Estimated by a model fitted to DFT

{"compound": "HfZrO4", "space_group": "Pc", "system": "S on O's site next to Y on Hf's site, an ordered alloy", "method": "ML-estimated hybrid DFT (HSE06)", "remark": "shallow levels aren't counted", "(3+/5+) CTL above the VBM [eV]": 1.23}